Learned estimates of DFT results for real and hypothetical materials

[ML-r²SCAN] amorphous Nb0.74Ni0.17B0.09 alloy (remark: a learned potential made the glass): density ρ = 8.2 g/cm³